Estimated by a model fitted to DFT

estimated r2SCAN+rVV10 predicts that the Mo3Si(100)/Ar(100) interface (remark: this method failed a lab check: work of separation) has a work of separation of 0.2 J/m².
estimated r2SCAN+rVV10 gives Fd-3m LiZn(110) on R-3m BaGeF6(01-12) (remark: this method failed a lab check: work of separation) a work of separation of 0.9 J/m².
estimated r2SCAN+rVV10 predicts that the Sb2Te(0001)/K(110) interface has a work of separation of 0.8 J/m².
estimated r2SCAN+rVV10 predicts that the tetragonal MoO2(101)/Cu3TaS4(110) interface (remark: this method failed a lab check: work of separation) has a work of separation of 0.9 J/m².
estimated r2SCAN+rVV10 gives the Cu(100)/NbIr(110) interface a work of separation of 4.1 J/m².
estimated r2SCAN+rVV10 gives the VTc(110)/cubic C(110) interface (remark: this method failed a lab check: work of separation) a work of separation of 5.6 J/m².
estimated r2SCAN+rVV10 predicts that the ZrSi(111)/WP2(010) interface has a work of separation of 2.3 J/m².
estimated r2SCAN+rVV10 predicts that the OsSi(110)/SrTiO3(110) interface has a work of separation of 1.7 J/m².
estimated r2SCAN+rVV10 predicts that Mo-ended SrMoO3(001) covered by Al3Sc(111) (remark: this method has passed no lab check, and failed one on pairs that react) has a work of separation of 2.2 J/m².
estimated r2SCAN+rVV10 gives the CuAu3(100)/Bi2Al4O9(001) interface (remark: this method failed a lab check: work of separation) a work of separation of 0.8 J/m².
estimated r2SCAN+rVV10 predicts that the CaCN2(01-12)/PdS(101) interface has a work of separation of 1 J/m².
estimated r2SCAN+rVV10 gives Fm-3m Ag(100) on R-3m RbTmS2(10-14) (remark: this method failed a lab check: work of separation) a work of separation of 0.9 J/m².
estimated r2SCAN+rVV10 gives the YGa2(10-11)/DyCl3(021) interface (remark: this method failed a lab check: work of separation) a work of separation of 0.6 J/m².
estimated r2SCAN+rVV10 gives P213 CoSi(100) on P6222 CrSi2(10-10) (remark: this method failed a lab check: work of separation) a work of separation of 3.4 J/m².
estimated r2SCAN+rVV10 predicts that the LaBO3(011)/Xe(111) interface has a work of separation of 0.2 J/m².
estimated r2SCAN+rVV10 gives the Ir(111)/AuSn4(010) interface a work of separation of 2.9 J/m².
estimated r2SCAN+rVV10 gives the LaNi2(100)/NbGa3(001) interface a work of separation of 3.1 J/m².
estimated r2SCAN+rVV10 predicts that the TaP(103)/Ti9Se2(100) interface has a work of separation of 4.3 J/m².
estimated r2SCAN+rVV10 predicts that the NbSb2(001)/ScTaO4(010) interface (remark: this method failed a lab check: work of separation) has a work of separation of 1.2 J/m².
estimated r2SCAN+rVV10 predicts that the Pd2Ge(11-21)/VTc(111) interface has a work of separation of 3.8 J/m².
estimated r2SCAN+rVV10 gives the MoP2(010)/MnPt(101) interface a work of separation of 2.3 J/m².
estimated r2SCAN+rVV10 predicts that the MoB2(10-14)/LiZn(100) interface has a work of separation of 2.4 J/m².
estimated r2SCAN+rVV10 predicts that the Zr3Al3C5(0001)/LuTaO4(010) interface (remark: this method failed a lab check: work of separation) has a work of separation of 1.7 J/m².
estimated r2SCAN+rVV10 gives the ThTe(111)/K2MgH4(001) interface (remark: this method failed a lab check: work of separation) a work of separation of 0.5 J/m².